| compound | symmetry | system | theory | ionization energy [eV] |
|---|---|---|---|---|
| LuScO3 | Ibca | (110) surface | ML-r2SCAN meta-GGA | 5.49 |